Values estimated by a neural network for real and hypothetical materials

ML-r2SCAN+rVV10 with HSE06 band edges run on Cmcm CaAg(111)/Pc Ag2ZnSiO4(010) interface (remark: this method failed a lab check) finished: electron barrier = 0.13 eV